Machine-learning estimates, not calculations

- hexagonal carbon(0001)/aluminum antimonide (111)A interface: ML-predicted r2SCAN+rVV10 (remark: this method failed a lab check: work of separation) separation work 0.28 J/m^2
- vanadium nitride (100)/Gd2BiO2(101) interface: ML-predicted r2SCAN+rVV10 separation work 1.28 J/m^2
- CuZn(110) on VSi2(0001) (C40 structure): ML-predicted r2SCAN+rVV10 (remark: this method has passed no lab check, and failed one on pairs that react) ideal work of separation (W_sep) 2.83 J/m^2
- Cmcm Y3Ge4(001) on P21/c Pt5Se4(001): ML-predicted r2SCAN+rVV10 separation work 1.85 J/m^2
- I41/amd Mo2N(101) on Pm-3m TiIr3(100): ML-predicted r2SCAN+rVV10 separation work 5.76 J/m^2
- NbRh3(111)/calcium(110) interface: ML-predicted r2SCAN+rVV10 separation work 2.64 J/m^2
- barium stannate (100)/PZT 50/50 (110) [perovskite (100)] interface: ML-predicted r2SCAN+rVV10 separation work 2.68 J/m^2
- thorium mononitride (100)/pentatitanium trisilicide (10-10) interface: ML-predicted r2SCAN+rVV10 separation work 2.97 J/m^2
- dimolybdenum carbide (111)/Mo3Ga(100) interface: ML-predicted r2SCAN+rVV10 separation work 4.85 J/m^2
- ruthenium aluminide (110)–vanadium monoboride (111) (CrB structure) interface: ML-predicted r2SCAN+rVV10 (remark: this method has passed no lab check, and failed one on pairs that react) ideal work of separation (W_sep) 4.68 J/m^2
- CaAg(001)/SRO(100) interface: ML-predicted r2SCAN+rVV10 separation work 2.86 J/m^2
- ZrMo2(100)/tantalum ditelluride (20-1) interface: ML-predicted r2SCAN+rVV10 separation work 2.03 J/m^2
- TbHg(100)/Ho2O2Se(01-11) interface: ML-predicted r2SCAN+rVV10 (remark: this method failed a lab check: work of separation) separation work 2.02 J/m^2
- gold(111)/potassium iodide (100) interface: ML-predicted r2SCAN+rVV10 (remark: this method failed a lab check: work of separation) separation work 0.48 J/m^2
- cubic carbon(110)/barium triselenide (001) interface: ML-predicted r2SCAN+rVV10 separation work 1.13 J/m^2
- chromium dioxide (100)/ZrIr3(100) interface: ML-predicted r2SCAN+rVV10 separation work 2.86 J/m^2
- Pm-3n Nb3Sn(100) on C2/m ZnV2O6(201): ML-predicted r2SCAN+rVV10 (remark: this method failed a lab check: work of separation) separation work 2.86 J/m^2
- R-3m AgScO2(01-12) on 4H SiC(10-10): ML-predicted r2SCAN+rVV10 separation work 2.32 J/m^2
- neodymium monoselenide (100)/dititanium nitride (110) interface: ML-predicted r2SCAN+rVV10 separation work 2.09 J/m^2
- trimolybdenum silicide (110)/red lead (100) interface: ML-predicted r2SCAN+rVV10 (remark: this method failed a lab check: work of separation) separation work 3.21 J/m^2
- niobium(110)/Ba3As2O8(01-12) interface: ML-predicted r2SCAN+rVV10 (remark: this method failed a lab check: work of separation) separation work 1.09 J/m^2
- YNi2(100)/V3Sb(110) interface: ML-predicted r2SCAN+rVV10 separation work 4.31 J/m^2
- B13C2(01-12)/gold(110) interface: ML-predicted r2SCAN+rVV10 separation work 2.6 J/m^2
- copper disulfide (100)/molybdenum(100) interface: ML-predicted r2SCAN+rVV10 separation work 4.17 J/m^2